Estimated by a model fitted to DFT

the bcc Na(100)/tetragonal W2B(101) interface was studied in surrogate r²SCAN+rVV10, where its work of separation equals 1.4 J/m².
Ta(110)/PdCoO2(01−12) was studied in surrogate r²SCAN+rVV10 (remark: this method has passed no lab check, and failed one on pairs that react), where its work of separation equals 3.9 J/m².
Cmcm CaTi2O4(010) on Pm-3m MgAu(110) was studied in surrogate r²SCAN+rVV10, where its work of separation equals 1.7 J/m².
Within surrogate r²SCAN+rVV10, the tetragonal YSi2(101)/fcc Al(111) interface is found to have a work of separation of 1.7 J/m².
the L10 MnPt(001)/spinel ZnCr2O4(100) interface was studied in surrogate r²SCAN+rVV10 (remark: this method failed a lab check: work of separation), where its work of separation equals 2.8 J/m².
Within surrogate r²SCAN+rVV10, the cubic GaAs(111)B/tetragonal AgAuF4(112) interface is found to have a work of separation of 1 J/m².
Within surrogate r²SCAN+rVV10, Mo(110)/YAlO3(001) (remark: this method failed a lab check: a work of adhesion's change between two substrates) is found to have a work of separation of 2 J/m².
Within surrogate r²SCAN+rVV10, P3121 IrGe4(10-11) on P-3m1 HfSe2(0001) (remark: this method failed a lab check: work of separation) is found to have a work of separation of 0.4 J/m².
Within surrogate r²SCAN+rVV10, P63/mmc Ti2AlN(0001) on Cmcm CsCuO(110) (remark: this method failed a lab check: work of separation) is found to have a work of separation of 0.6 J/m².
Within surrogate r²SCAN+rVV10, K(110) on Ti5Si3(10−10) (Mn5Si3 structure) (remark: this method has passed no lab check, and failed one on pairs that react) is found to have a work of separation of 1.1 J/m².
Within surrogate r²SCAN+rVV10, Pm-3m NdCd(111) on I4/mmm In(110) is found to have a work of separation of 1.9 J/m².
Within surrogate r²SCAN+rVV10, P-3m1 Sc2C(0001) on I4/mmm In(101) is found to have a work of separation of 2.6 J/m².
Pmc21 AlGaN2(010) [wurtzite (10-10)] on Immm Li2PdO2(011) was studied in surrogate r²SCAN+rVV10, where its work of separation equals 1.9 J/m².
Within surrogate r²SCAN+rVV10, the hexagonal V2AlC(0001)/spinel ZnCr2O4(111) interface (remark: this method failed a lab check: work of separation) is found to have a work of separation of 2.9 J/m².
the orthorhombic Sr2Sn(001)/perovskite CaSnO3(010) interface was studied in surrogate r²SCAN+rVV10, where its work of separation equals 1.9 J/m².
Within surrogate r²SCAN+rVV10, the CaCu5-type ThIr5(11-21)/body-centered tetragonal In(101) interface is found to have a work of separation of 3 J/m².
Within surrogate r²SCAN+rVV10, the tetragonal AlInAs2(001) [zincblende (100)]/triclinic Nb2Se9(010) interface is found to have a work of separation of 0.6 J/m².
Within surrogate r²SCAN+rVV10, the rhombohedral KPrS2(10-14)/cubic NaBr(110) interface is found to have a work of separation of 0.4 J/m².
Within surrogate r²SCAN+rVV10, Pnma Fe3C(010) on Pm-3m PrHg(111) is found to have a work of separation of 2.6 J/m².
the tetragonal HgCdTe2(112) [zincblende (110)]/orthorhombic OsAs2(101) interface was studied in surrogate r²SCAN+rVV10, where its work of separation equals 1.1 J/m².
the cubic Cs2GeF6(110)/cubic GeTe(110) interface was studied in surrogate r²SCAN+rVV10, where its work of separation equals 0.3 J/m².
the orthorhombic SrNbO3(101)/rhombohedral NaErS2(10-14) interface was studied in surrogate r²SCAN+rVV10 (remark: this method failed a lab check: work of separation), where its work of separation equals 1.8 J/m².
Within surrogate r²SCAN+rVV10, the defect chalcopyrite ZnAl2Se4(100)/cubic Cs2TeBr6(100) interface is found to have a work of separation of 0.1 J/m².
Within surrogate r²SCAN+rVV10, the orthorhombic FeAl3Si2(100)/orthorhombic RuSb2(010) interface (remark: this method failed a lab check: work of separation) is found to have a work of separation of 2.1 J/m².
the tetragonal TiGa3(001)/orthorhombic BaB2Se6(001) interface was studied in surrogate r²SCAN+rVV10 (remark: this method failed a lab check: work of separation), where its work of separation equals 1.7 J/m².
Within surrogate r²SCAN+rVV10, the hcp Er(0001)/orthorhombic YGe(111) interface is found to have a work of separation of 2.2 J/m².
Cmcm BaCu4S3(011) on P-4m2 Ga2AsP(100) [zincblende (110)] was studied in surrogate r²SCAN+rVV10, where its work of separation equals 1.1 J/m².
the hexagonal Zr(10-10)/hexagonal Hf3Al3C5(0001) interface was studied in surrogate r²SCAN+rVV10, where its work of separation equals 3.5 J/m².
P-1 HfZrO4(001) [baddeleyite (001)] on Fm-3m NaH(100) was studied in surrogate r²SCAN+rVV10, where its work of separation equals 0.9 J/m².
Within surrogate r²SCAN+rVV10, Pm-3m ZrRu(100) on P63/mmc NiSb(10-10) is found to have a work of separation of 3 J/m².
Within surrogate r²SCAN+rVV10, Fm-3m KBr(110) on Fm-3m Li2S(110) is found to have a work of separation of 0.3 J/m².
Fm-3m Au(110) on P6/mmm NdGa2(10-12) was studied in surrogate r²SCAN+rVV10, where its work of separation equals 2.9 J/m².